Estimates from a network trained on simulations for materials that may not exist

Formula; Space group; System; Method; Remark; Result
amorphous silicon tantalum oxynitride (Si0.68Ta0.32O1.544N0.41); -; -; an ML model of a learned potential; -; dens. 4.09 g cm⁻³
triclinic Bi2TeSe6; P-1; neutral selenium vacancy (VSe), Se-rich conditions; ML-r2SCAN+rVV10; -; defect formation enthalpy ΔHf 0.63 eV
orthorhombic K2LiTlAs2 (potassium lithium thallium arsenide); Cmce; (100) facet; ML-DFT (r2SCAN); -; VBM depth below vacuum 2.44 eV
Al2BiP; I-42d; interstitial Cl; an ML model of the study of a defect (r2SCAN+rVV10, against HSE06's band edges); further charges may be stable; defect formation energy E_f (EF at midgap, most favorable chemical potentials) 2.78 eV
Al0.5625Ga0.4375As0.1875P0.8125/GaP on AlAs(001); -; -; ML-HSE06+SOC; this method failed a lab check; valence-band edge of Al0.5625Ga0.4375As0.1875P0.8125 above that of GaP -0.28 eV
cubic Ti6PtAs (titanium platinum arsenide); Pm-3; (210) facet; ML-DFT (r2SCAN); -; vacuum work function 3.86 eV
CaHfS3; Pnma; Eu on Ca's site, in the growth that favours it most; ML-r2SCAN with HSE06 band edges; further charges may be stable; formation energy (EF = Eg/2) -0.13 eV
orthorhombic dicalcium silicate (Ca2SiO4); Pnma; -; ML-DFT (r2SCAN); -; static dielectric constant 7.5